Machine-learning estimates, not calculations

According to ML-DFT-HSE06, vanadium interstitial migration in 4H-silicon carbide (+1 charge state) has a migration barrier of 2.9 eV.